crystal  symmetry  method  result
orthorhombic Rh₅Si  Cmmm  ML-r2SCAN  maximum phonon wavenumber 325 cm⁻¹
tetragonal HfAg₄Te₄  I4̄2m  ML-r2SCAN+rVV10  vibrational Helmholtz free energy at 1000 K -545 meV/atom